Estimates, from a fitted model

Columns: ML-estimated thermal conductivity [W m⁻¹ K⁻¹]; ML-estimated bulk modulus [GPa]; ML-estimated melting point T_m [kelvin]; ML-estimated Debye θ [kelvin]; ML-estimated energy of formation [eV atom⁻¹]
MnSe3V = 1.92, 50, 1200, 220, -0.80
LuPdSn = 16.8, 110, 1700, 250, -0.93
BaSm2Si2O8 = 1.68, 100, 2000, 430, -3.58
LaNaSeO = 2.93, 54, 1600, 270, -2.58
PPdRh [F-43m] = 24.9, 190, 1500, 320, -0.68
GeMnS2 = 1.90, 45, 1100, 300, -0.66
MgSb = 2.90, 42, 1000, 250, -0.37
Na2ZrO3 = 4.18, 80, 1900, 530, -2.88
Cs6BSb3 = 0.50, 14, 810, 110, -0.49
BiAlSe3 = 0.72, 34, 1100, 180, -0.65
Cu0.33Tl0.22Ag0.4InTe2 [I-42d, no. 122] = 0.87, 34, 930, 170, -0.33
Zr0.4Ti0.6CoSb = 13.0, 130, 1700, 400, -0.70
CuCr1.32Sn0.68S4 [Fd-3m, no. 227] = 1.37, 80, 1300, 310, -0.70
NaY(MoO4)2 = 2.98, 90, 1400, 370, -2.53
DyPd4Bi12 = 7.8, 69, 800, 140, -0.30
Be2ZnS3 = 13.5, 90, 1900, 510, -1.14
CuPr2SrS5 = 1.16, 67, 1600, 290, -1.97
RbCs1.53Fe0.47Se2 = 0.63, 17, 1000, 130, -1.18
Nd2Ge2S7 = 1.08, 49, 1300, 270, -1.36
BiCdHgTe8Tl9 = 0.335, 26, 780, 120, -0.29
Ge2O7Sc2 = 7.2, 160, 1900, 560, -2.87
Fe1.92Mg0.08GeO4 = 4.00, 160, 1600, 490, -1.75
SnCoN = 11.4, 120, 1100, 360, -0.02
In5Y3C2O16 = 2.69, 140, 1900, 410, -2.43
Mg2Ge0.13Si0.87 = 4.46, 55, 1300, 560, -0.24
Y2CuS4 = 1.92, 76, 1600, 290, -1.81
K2SiAs2 = 1.75, 22, 1000, 200, -0.54
Ag0.6Na0.4YbO2 = 3.03, 110, 1900, 310, -2.62
NaSbSe1.75S0.25 = 0.67, 24, 790, 180, -0.67
tantalum monochloride = 4.90, 43, 1200, 170, -0.83
NiAs3 = 16.2, 110, 1000, 330, -0.19
NbRhP = 9.4, 220, 2000, 370, -0.92